ML-r²SCAN+rVV10 gives CsNpUGa3Br12 in #160 a mean electron effective mass of 24.5 m_e.